Estimates from a network trained on simulations for known or invented materials (not first-principles results):

Q: What does ML-DFT (r2SCAN) give for scandium tellurate (Sc2TeO6) (space group Pnnm, orthorhombic)?
A: The B is 124 GPa.

Q: What does ML-DFT (r2SCAN) give for Ba2Sr3Ag2 (space group P4/mbm, tetragonal)?
A: The B is 16 GPa.

Q: What does ML-r2SCAN+rVV10 give for BaCeSb2 (space group R-3m, rhombohedral)?
A: The B is 44 GPa.

Task: estimate the ML-r2SCAN+rVV10 result for Fr4SbV2 (space group Cmcm).
Answer: B 15 GPa

Q: What does ML-DFT (r2SCAN) give for SrSn4In6 (space group P-6m2)?
A: The B is 43 GPa.

Task: estimate the ML-DFT (r2SCAN) result for Co2Pd6Pt3Au (space group P-62m, hexagonal).
Answer: B 197 GPa

Task: estimate the ML-DFT (r2SCAN) result for Mg2Mn15Pt3 (space group Pmmm).
Answer: B 90 GPa

Q: What does ML-DFT (r2SCAN) give for Ba2GaCuAg2F14 (space group Cc, monoclinic)?
A: The B is 53 GPa.

Q: What does ML-r2SCAN+U give for LiSc(SbO4)(OH) (space group P-1, triclinic)?
A: The B is 87 GPa.

Q: What does ML-DFT (r2SCAN) give for FeBGa2 (space group I4/mmm, tetragonal)?
A: The B is 138 GPa.

Task: estimate the ML-DFT (r2SCAN) result for Zr8Zn2Fe3Cu3 (space group Imm2).
Answer: B 109 GPa

Q: What does ML-r2SCAN+rVV10 give for Rb9Ba6GaSn2O6 (space group Fmm2, orthorhombic)?
A: The B is 15 GPa.